Properties predicted by machine learning:

Mg3Zn2O5 (Cmc21), interstitial H / an ML model of the study of a defect (r2SCAN, against HSE06's band edges, with one trapped carrier's self-interaction removed) (remark: further charges may be stable) / defect formation enthalpy at mid-gap E_F under the growth conditions most favourable to the defect: 0.62 eV
C-doped Pt at 850 K / ML-r2SCAN / free energy of solute segregation to grain boundaries: -0.31 eV
non-crystalline Se₀.₆₉Sb₀.₂₆As₀.₀₅ / ML-r2SCAN with HSE06's shift (remark: a learned potential made the glass; this method failed a lab check) / predicted optical gap E_opt from Tauc extrapolation: 1.25 eV
cubic ZnFe₂O₄(100)/rhombohedral B₆As(0001) stack / ML-r2SCAN+rVV10 with HSE06 band edges / ΔE_v (ZnFe₂O₄ relative to B₆As): -0.32 eV
amorphous SiO2/HfO2 with an oxide layer of 75% Be and 25% Sm / ML-r2SCAN (remark: a learned potential made the glass; this method failed a lab check; the HfO2 is largely crystalline) / ΔV_th: -0.114 V
TiCrF₆ (#2) / ML-HSE06 / predicted bandgap energy: 2.71 eV
RuAl on ZnO(000-1) / ML-r2SCAN with HSE06 band edges (remark: this method failed a lab check) / n-type Schottky barrier height: 0.03 eV
CaTe₂O₅ (#14), Cl on the O site (ClO) / ML-HSE06 (remark: further charges may be stable) / acceptor ionization energy (0/−): 3.16 eV
AuCa₄As₃ (#194) / ML-HSE06 / predicted bandgap energy: 0.64 eV
Ba7H12I2 (P-6) / ML-r2SCAN / hole effective mass: 3.08 m_0
In₆LiSi (#36) / ML-r2SCAN+rVV10 / shear modulus μ: 14.2 GPa
LaSiBi₂IO₅ (#5) / ML-r2SCAN / clamped-ion permittivity ε_∞ computed with the r2SCAN functional: 6.43
Sn₄RuNi₃Y₄ (#115) / ML-r2SCAN / bulk modulus: 94 GPa
Mg2GaSbN4 (Pmn21), C on N's site / ML-r2SCAN with HSE06 band edges (remark: further charges may be stable) / acceptor ionization energy (0/−): 1.86 eV
WAu₂Ca₆Cs₂Sb₃ (#107) / ML-r2SCAN+rVV10 / predicted bandgap energy: 0.00 eV
non-crystalline Se₀.₆₁P₀.₂₆Ge₀.₁₃ / ML-r2SCAN with HSE06's shift (remark: a learned potential made the glass; this method failed a lab check) / predicted optical gap E_opt from Tauc extrapolation: 1.72 eV
I-42d CuGaS2(110) on P-3m1 La2O3(0001) / ML-r2SCAN+rVV10 with HSE06 band edges / ΔE_v (CuGaS₂ relative to La₂O₃): 1.77 eV
K₆TeO₆ (#148) / ML-r2SCAN / mean κ_lat at 300 K with no phonon–isotope scattering (r2SCAN phonon BTE): 1.85 W m-1 K-1
non-crystalline aluminum silicon yttrium oxynitride (Al₀.₇₈Si₀.₁₇Y₀.₀₅O₀.₈₀₉N₀.₅₁₇) / ML-r2SCAN+rVV10 (remark: a learned potential made the glass) / density: 3.21 g cm⁻³
Tl24SrHg7Br40 (I-4m2) / ML-HSEsol / predicted bandgap energy: 2.71 eV
Ti2Mn2Al5Co2Ge3 (Pnma) / ML-r2SCAN / Drude plasma frequency calculated with r2SCAN: 1.67 eV
Ga₂RaSiSe₆ (#1) / an ML model of an optimally tuned hybrid with spin-orbit coupling / predicted bandgap energy: 3.58 eV
Ag₂RbSbS₄ (#154), vanadium on the Sb site / ML-r2SCAN+rVV10 with HSE06 band edges (remark: further charges may be stable) / (+/0) thermodynamic transition level above the valence band edge: 0.06 eV
Pt₅Pr (#191) / ML-r2SCAN+rVV10 / E_f: -0.78 eV/atom